the YScO<sub>3</sub>/Ca<sub>0.5</sub>Pb<sub>0.5</sub>ZrO<sub>3</sub> heterojunction, coherently strained to (001)-oriented PbHf<sub>0.5</sub>Ge<sub>0.5</sub>O<sub>3</sub> was studied in an ML model of a dielectric-dependent hybrid with spin–orbit coupling (remark: this method failed a lab check), where its hole barrier from the first layer into the second equals -1.01 eV. the PbHf<sub>0.75</sub>Sn<sub>0.25</sub>O<sub>3</sub>/PbTiO<sub>3</sub> heterojunction, coherently strained to (001)-oriented KTa<sub>0.25</sub>Nb<sub>0.75</sub>O<sub>3</sub> was studied in an ML model of a dielectric-dependent hybrid with spin–orbit coupling (remark: this method failed a lab check), where its hole barrier from the first layer into the second equals -0.40 eV. Within an ML model of a dielectric-dependent hybrid with spin–orbit coupling, the β-Al<sub>0.5</sub>In<sub>0.25</sub>Ga<sub>1.25</sub>O<sub>3</sub>/β-AlGaO<sub>3</sub> heterojunction, coherently strained to (−201)-oriented β-Al<sub>1.5</sub>Ga<sub>0.5</sub>O<sub>3</sub> (remark: this method failed a lab check) is found to have a hole barrier from the first layer into the second of 0.43 eV. Sr0.5Pb0.5TiO3/K0.5Ag0.5TaO3 on K0.5Ag0.5NbO3(001) was studied in an ML model of a dielectric-dependent hybrid with spin–orbit coupling (remark: this method failed a lab check), where its hole barrier from the first layer into the second equals 0.83 eV.